Values estimated by a neural network for possibly hypothetical materials.

Calculations on glassy Hf0.74Nb0.26O2.13 with ML-r2SCAN+rVV10 (remark: a learned potential made the glass) yield a modulus of elasticity in tension of 130 GPa.
With ML-HSE06+SOC, we obtain for GaAs0.875P0.125/In0.125Ga0.875P on GaAs(001) (remark: this method failed a lab check) an E_v(first layer) - E_v(second layer) of 0.3 eV.
Calculations on amorphous La48Hf42Zn10 oxynitride with 46% N with ML-r2SCAN+rVV10 (remark: a learned potential made the glass) yield a modulus of elasticity in tension of 97 GPa.
With ML-r2SCAN+rVV10 with HSE06 band edges, we obtain for the KBr(001)–Sb(0001) interface an n-type SBH of 3.1 eV.
Calculations on the (10-11) face of hexagonal Cr-Ni-Sn compound CrNi6Sn (No. 187) with ML-r2SCAN meta-GGA yield an E_vac − E_F of 4.4 eV.
With ML-r2SCAN meta-GGA, we obtain for the (110) face of monoclinic Nd4SbS4Cl (No. 12) (remark: 4f levels left out) an ionisation energy of 4.5 eV.
With ML-r2SCAN+rVV10 with HSE06 band edges, we obtain for a MoSi2(001) (I4/mmm)/BaMg2P2(10-11) (P-3m1) stack, lattice match 2 (remark: this method failed a lab check) an n-type SBH of 0.5 eV.
Calculations on trigonal barium cerium plutonium oxide Ba3CePu2O9 (No. 164) with ML-r2SCAN meta-GGA yield a predicted band gap of 0.9 eV.
Calculations on hexagonal NaMgSnPS (No. 186) with ML-r2SCAN+rVV10 yield a G-modulus of 22 GPa.
With ML-r2SCAN meta-GGA, we obtain for Sc2Ti3Fe5Ni2Pt (Pmm2) a plasma frequency of 2.6 eV.
Calculations on the (0001) face of trigonal praseodymium rhodium telluride Pr3RhTe4 (No. 145) with ML-r2SCAN+rVV10 yield a surface energy σ of 0.8 J/m^2.
With ML-r2SCAN meta-GGA, we obtain for the (100) face of orthorhombic Ca-Ag compound CaAg (No. 62) an E_vac − E_F of 2.6 eV.
With ML-r2SCAN meta-GGA, we obtain for the (210) surface of SrSnO3 (P21/m) a surface energy σ of 0.8 J/m^2.
With ML-r2SCAN meta-GGA, we obtain for tetragonal Ra2SrBN3 (No. 123) a G-modulus of 19 GPa.
With ML-r2SCAN+rVV10, we obtain for a LiC(101) (Immm)/Si(100) (Fd-3m) junction (remark: this method failed a lab check) a work per unit area to separate the interface into two free surfaces of 0.9 J/m^2.
With ML-r2SCAN+rVV10, we obtain for glassy Ga0.41Al0.37Sn0.22O1.61 (remark: a learned potential made the glass) a density ρ of 5.0 g/cm3.
With ML-HSE06 hybrid DFT, we obtain for an O-for-N substitution in monoclinic gallium aluminum nitride Ga3AlN4 (No. 6) (remark: further charges may be stable) a (+/0) thermodynamic transition level above the valence band edge of 3.7 eV.
Calculations on the (0001) face of trigonal sodium strontium telluride Na4Sr10Te11 (No. 164) with ML-r2SCAN+rVV10 yield an E_vac − E_F of 2.0 eV.
Calculations on the (001) face of tetragonal Hf-V-Ga-Pt compound Hf4VGaPt2 (No. 82) with ML-r2SCAN meta-GGA yield an E_vac − E_F of 4.0 eV.
With ML-r2SCAN+rVV10 with HSE06 band edges, we obtain for Fm-3m Co2MnSi(110) on I41/amd CaCrO4(101) (remark: this method failed a lab check) an n-type SBH of 0.3 eV.
With ML-HSE06+SOC, we obtain for the junction between Ge0.5Si0.5 and MgS, (001) orientation, at the in-plane lattice constant of Zn0.3125Mg0.6875S (remark: this method failed a lab check) an E_c(second layer) - E_c(first layer) of 0.5 eV.
With ML-RPBE, we obtain for the (0001) face of hexagonal AgSnSbRh2Au (No. 194) a RPBE ΔE_ads(*N) of 2.6 eV.
Calculations on Zn2PbS4 (I-42m) with ML-HSEsol yield an ε(0) of 10.
Calculations on triclinic calcium cobalt sulfide CaCo2S3 (No. 2) with ML-r2SCAN+rVV10 yield a predicted band gap of 0.6 eV.
With ML-r2SCAN with HSE06 band edges, we obtain for As vacancy in LaSiAsP2 (Pna21) (in the growth that favours it most) (remark: further charges may be stable) a formation energy ΔE_f with the Fermi level at the center of the bandgap of 1.6 eV.
With ML-r2SCAN meta-GGA, we obtain for orthorhombic calcium indium phosphide Ca3InP3 (No. 62) an electron effective mass m* of 0.4 m₀.
With ML-r2SCAN+rVV10 with HSE06 band edges, we obtain for the Sb(0001)–1L-Sb2Te3 interface (remark: this method failed a lab check) an n-type SBH of -0.2 eV.
Calculations on the (11-23) face of hexagonal Ti4SiGe3 (No. 187) with ML-r2SCAN meta-GGA yield an E_vac − E_F of 4.2 eV.
Calculations on glassy Al0.59Ba0.41O1.3 with ML-r2SCAN with HSE06's shift (remark: a learned potential made the glass; this method failed a lab check) yield a predicted optical band gap (Tauc) of 5.1 eV.
With ML-r2SCAN meta-GGA, we obtain for monoclinic scandium cerium actinium nitride ScCe2AcN4 (No. 10) a formation energy of -1.6 eV per atom.
With ML-HSE06+SOC, we obtain for the junction between In0.75Al0.25P0.9375Sb0.0625 and Si0.28125Ge0.59375Sn0.125, (001) orientation, at the in-plane lattice constant of AlAs (remark: this method failed a lab check) an E_v(first layer) - E_v(second layer) of -0.8 eV.
With ML-r2SCAN+rVV10, we obtain for a NiGe(011) (Pnma)/Ti6O(0001) (P-31c) junction, lattice match 4 (remark: this method failed a lab check) a work per unit area to separate the interface into two free surfaces of 3.8 J/m^2.